To the reader: each result here is what a machine-learned model estimates the named functional would give, not a calculation or measurement. Some random noise has been added.

In this work, the trapping energy (energy released when the neutral cluster binds one more neutral interstitial) for the defect in α-germanium made by adding the Au_i defect to the dopant-decorated vacancy Bi3V at the ML-predicted HSE level is 2.2 eV.
For reference, the ML-predicted HSE defect-pair binding energy for the nearest-neighbour pair of the Mo monovacancy and Re occupying one Te site in 1L MoTe$_{2}$ (remark: all defects neutral) is 3.0 eV.
The ML-predicted r²SCAN+rVV10 prediction for the relaxed separation work of the Ag (111)-on-Ca-terminated CaTiO$_{3}$ (010) (orthorhombic perovskite structure) interface carrying 13.8 O atoms per square nanometre (remark: this method failed a lab check: a work of adhesion's change between two substrates) is 1.68 J/m^2.
With the ML-predicted r²SCAN+rVV10 functional, the relaxed adhesion energy (work per area to split the interface, minimized over which surface keeps the impurity) for an overlayer of CoAl (110) on TaN (10$\bar{1}$0) (tungsten carbide structure) with C at a coverage of 2/3 ML at the buried interface (remark: this method has passed no lab check, and failed one on pairs that react) works out to 1.2 J/m^2.
Within ML-predicted r²SCAN, the relaxed work of separation (impurity left on the energetically preferred surface) for an interface holding 0.60 ML of Cl between Ag (111) and Mo$_{5}$Si$_{3}$ (101) (W5Si3 structure) (remark: not checked against measurements) comes to 0.50 J/m^2.
Our ML-predicted r²SCAN estimate of the interfacial segregation energy (energy at the preferred interface site, taking the semiconductor interior as zero) for the Sb_Si substitutional defect placed at the ZrSi$_{2}$-on-SiGe (110) interface (remark: an idealized interface) is -1.76 eV.
Q: What is the ML-predicted r²SCAN+rVV10 relaxed work of adhesion for Ru (0001) on C-terminated W$_{2}$C (110) (ζ-Fe2N structure) with 4.2 atoms of N per square nanometre trapped beneath the film (remark: this method has passed no lab check, and failed one on pairs that react)? A: 3.3 J/m^2.
The ML-predicted r²SCAN+rVV10 functional places the relaxed work of separation (cost per unit area of detaching the film, with the impurity on the more favourable face) for Ti (0001) bonded to TiB (210) (FeB structure) with Al impurities at 1.3e15 cm⁻² in between (remark: this method has passed no lab check, and failed one on pairs that react) at 4.1 J/m^2.
The ML-predicted r²SCAN+rVV10 functional places the relaxed work of separation (impurity left on the energetically preferred surface) for Al$_{2}$O$_{3}$ (0001) (corundum structure) covered first with N at a coverage of 1/4 ML and then with Pt (111) (remark: this method failed a lab check: a work of adhesion's change between two substrates) at about 1.1 J/m^2.
What does ML-predicted r²SCAN+rVV10 give for the relaxed film-substrate work of separation of the Mg (0001)/YF$_{3}$ (010) (β-YF3 structure) junction incorporating an amount of N equivalent to 1/2 ML (remark: this method failed a lab check: a work of adhesion's change between two substrates)? 0.5 J/m^2.
In the case of a palladium–tellurium defect pair (Pd_Si–Te_Si) in diamond cubic silicon (Fd-3m), the pair binding energy (neutral defects, > 0 is attractive) from ML-predicted HSE is about 2.4 eV.
In the ML-predicted r²SCAN+rVV10 description of an overlayer of Ir (111) on MoB$_{2}$ (01$\bar{1}$2) (rhombohedral MoB$_{2}$ structure) with 1/2 ML of S at the buried interface (remark: this method has passed no lab check, and failed one on pairs that react), the work of separation is about 1.17 J/m^2.
